C10H10F2Se2 (space group P-1) was studied in ML-r²SCAN + spin-orbit coupling, where its k-linear spin-splitting coefficient of the valence band equals 0.0000 eV Å.

Within ML-r²SCAN+rVV10 shifted to the HSE06 gap, rhombohedral NpLiCl$_{6}$ (space group R$\bar{3}$) is found to have a refractive index at 589 nm (E ⊥ c) of 2.04.

Fr3Cr3Se8 (space group R-3m) was studied in ML-r2SCAN, where its ρλ product along the least favorable axis equals 142 ×10⁻¹⁶ Ω m².

a Bi$_{2}$Se$_{3}$O$_{10}$(110) [C2/c]/Na$_{2}$Se(111) [Fm$\bar{3}$m] junction was studied in ML-r²SCAN+rVV10, where its d$_{min}$ (film–substrate) equals 2.26 angstrom.

Within ML-r²SCAN+U, rhombohedral RaMnS$_{2}$O$_{8}$ (space group R$\bar{3}$) is found to have a net magnetization of 0.360 T.

Zr3Fe12Co14Pd6Pt3 (space group P-42m) was studied in ML-r2SCAN, where its plasmonic quality factor −ε$_{1}$/ε$_{2}$ at 633 nm equals 0.14.

Within ML-r²SCAN+rVV10, monoclinic Ni$_{2}$BiO$_{3}$ (space group C2/m) is found to have a Fermi-surface rms average of v$_{F}$ of 4.60 ×10⁵ m/s.

Within ML-r2SCAN, Nb$_2$V$_2$GeSi (space group P4mm, no. 99) is found to have a plasmonic quality factor −ε$_{1}$/ε$_{2}$ at 633 nm of 0.02.